# Output of a DFT surrogate for real and hypothetical materials

KMoO2(PO4) in Pnma by ML-r2SCAN meta-GGA -> atomic volume 14.1 Å^3/atom
Ba12Hf4Zn3O26 in Pmc21 by ML-r²SCAN shifted to the HSE06 gap -> η_max of an ideal 0.5 μm thick solar cell (direct transitions only) 3.7 %
Tl7Sb2 in Im-3m by ML-r²SCAN+rVV10 -> Young's modulus (Y) 28.2 GPa
GdMnO5 in P21/c by ML-HSE06 hybrid DFT -> optical refractive index 2.02
La2UNiO6 in R-3 by ML-r²SCAN+U shifted to the HSE06 gap -> long-wavelength refractive-index anisotropy 0.060
Na3LiCu2Se3 in P31m by ML-r2SCAN meta-GGA -> hole effective mass along c 6.6 m0
La2InGe4Ga3 in P-4m2 by ML-r2SCAN meta-GGA -> elastic constant C12 65 GPa
HoMnAsO6 in P-31c by ML-r²SCAN+U -> vibrational free energy F_vib at T = 1000 K -170 meV/atom